Estimates for ideal, clean interfaces

Within estimated r2SCAN+rVV10, CsAuCl3(112) with an indium arsenide (110) overlayer is found to have an ideal work of separation (W_sep) of 0.58 J/m2.

silver thiophosphate (010) with a lead sulfide (111) overlayer was studied in estimated r2SCAN+rVV10, where its ideal work of separation (W_sep) equals 0.29 J/m2.

Within estimated r2SCAN+rVV10, Pmn21 Cu2MgSiSe4(110) on C2/m HgCdO2(100) is found to have an ideal work of separation (W_sep) of 0.76 J/m2.

Within estimated r2SCAN+rVV10, tantalum nitride (10-10) [P-6m2] with a BaNb4O6(100) overlayer is found to have an ideal work of separation (W_sep) of 3.64 J/m2.

Within estimated r2SCAN+rVV10, ruthenium monosilicide (100) with a titanium nitride (100) overlayer (remark: this method failed a lab check: work of separation) is found to have an ideal work of separation (W_sep) of 2.33 J/m2.

zirconium triselenide (101) with a Zr5Te4(100) overlayer was studied in estimated r2SCAN+rVV10 (remark: this method failed a lab check: work of separation), where its ideal work of separation (W_sep) equals 0.46 J/m2.

Ir(111) on Ti-ended Ti2SC(0001) (211 MAX structure) was studied in estimated r2SCAN+rVV10 (remark: this method has passed no lab check, and failed one on pairs that react), where its separation work equals 5.93 J/m2.

Fm-3m TaN(100) on Fm-3m HgPo(100) was studied in estimated r2SCAN+rVV10, where its ideal work of separation (W_sep) equals 2 J/m2.

rubidium auride oxide (110) with a SRO(100) overlayer was studied in estimated r2SCAN+rVV10 (remark: this method failed a lab check: work of separation), where its ideal work of separation (W_sep) equals 1.87 J/m2.

titanium(10-11) with a titanium diboride (10-12) overlayer was studied in estimated r2SCAN+rVV10, where its ideal work of separation (W_sep) equals 5.66 J/m2.

Within estimated r2SCAN+rVV10, magnesium oxide (100) with a potassium hexachloropalladate(IV) (100) overlayer is found to have an ideal work of separation (W_sep) of 0.27 J/m2.

chromium triiodide (0001) with a Nb4O5(201) overlayer was studied in estimated r2SCAN+rVV10 (remark: this method failed a lab check: work of separation), where its ideal work of separation (W_sep) equals 0.65 J/m2.

Within estimated r2SCAN+rVV10, CaAg(111) with a TmTl(100) overlayer is found to have an ideal work of separation (W_sep) of 1.83 J/m2.

P-6m2 MoP(0001) on I-4 Zr3Te(110) was studied in estimated r2SCAN+rVV10, where its ideal work of separation (W_sep) equals 4.89 J/m2.

Within estimated r2SCAN+rVV10, F-43m AlAs(100) on I-42m Ag2ZnSnS4(001) is found to have an ideal work of separation (W_sep) of 1.87 J/m2.

Within estimated r2SCAN+rVV10, P-3m1 NiTe2(0001) on P21/m TaSe3(001) is found to have an ideal work of separation (W_sep) of 0.38 J/m2.